Machine-learning estimates, not calculations

β-gallia in C2/m, (Zn(Ga) + Ag(Ga)) complex
functional: estimated HSE06
binding energy Eb for Fermi level at the host's own trapped hole's level (> 0 is attractive): 0.19 eV

zinc-blende InP in F-43m, F on P's site next to a vacancy of P
functional: ML-HSE06
binding energy Eb for F(P)²⁺ + V(P)⁺ -> (F(P)–V(P))³⁺ (> 0 is attractive): -0.08 eV

cassiterite (tin(IV) oxide), vanadium in an interstitial position next to a phosphorus-on-tin substitution
functional: ML-predicted HSE06
binding energy Eb for P(Sn)⁺ + vanadiumᵢ³⁺ -> (P(Sn)–vanadiumᵢ)⁴⁺ (> 0 is attractive): -0.15 eV

α-tin(II) oxide, (Ga(Sn) + Fe(Sn)) complex
functional: estimated HSE06
binding energy Eb for neutral pair from neutral constituents (> 0 is attractive): 0.43 eV

zircon-type hafnium(IV) silicate, (W(Hf) + Ga(Si)) complex
functional: surrogate HSE06
binding energy Eb for Ga(Si)⁰ + W(Hf)²⁺ -> (Ga(Si)–W(Hf))²⁺ (> 0 is attractive): 0.28 eV

4H-carborundum, (Clᵢ + Si(C)) complex
functional: ML-HSE06
binding energy Eb for Si(C)⁰ + Clᵢ⁺ -> (Si(C)–Clᵢ)⁺ (> 0 is attractive): 0.62 eV

hexagonal gallium mononitride, (V(N) + P(Ga)) complex
functional: surrogate HSE06
binding energy Eb for P(Ga)²⁺ + V(N)⁺ -> (P(Ga)–V(N))³⁺ (> 0 is attractive): -0.97 eV

tetragonal strontium titanium oxide, (Na(Sr) + As(Ti)) complex
functional: ML-HSE06
binding energy Eb for Fermi level at the conduction band minimum (> 0 is attractive): -0.08 eV

α-quartz silicon(IV) oxide in P3₂21, (Zr(Si) + Y(Si)) complex
functional: estimated HSE06
binding energy Eb for Fermi level at the conduction band minimum (> 0 is attractive): -0.36 eV

β-trisilicon tetranitride in P6₃/m, (Ca(Si) + Ca(Si)) complex
functional: ML-estimated HSE06
binding energy Eb for Fermi level in the middle of the gap (> 0 is attractive): -1.47 eV

rhombohedral lanthanum aluminum oxide in R3̄c, (Zr(Al) + Mg(La)) complex
functional: ML-predicted HSE06
binding energy Eb for Fermi level in the middle of the gap (> 0 is attractive): 0.42 eV

θ-aluminium oxide in C2/m, (V(O) + Sc(Al)) complex
functional: surrogate HSE06
binding energy Eb for Fermi level at the conduction band minimum (> 0 is attractive): 0.8 eV